{"formula": "FeRuSiTi", "sg": "No. 216", "xc": "ML-r²SCAN", "electron effective mass m* [mₑ]": 1.03}